Estimates, from a fitted model

Columns: ML-estimated forbidden gap [electronvolts]; ML-estimated formation enthalpy [eV/atom]
KMg4(BSe3)3 2.77, -0.92
Tb2I2SO11 4.44, -1.93
Co0.02I0.98 (space group Cmce) 1.24, -0.04
PO3 7.41, -2.06
Cs2SnBr3.86Cl2.14 3.43, -1.59
Li2ReH9 5.00, -0.20
Li2In2SiTe6 1.59, -0.55
Sn0.49Ge0.51Se 0.95, -0.38
AlSb0.06As0.94 2.01, -0.56
K5Cu3I2Cl6 3.53, -1.57
InP0.75As0.25 1.14, -0.35
Mn0.2TePb0.8 0.46, -0.37
SrSb 0.45, -1.07
Fe3Hg2Cl11 3.03, -0.98
In3Bi(PbO4)3 2.34, -1.37
TiBr0.4N0.6O 1.72, -2.37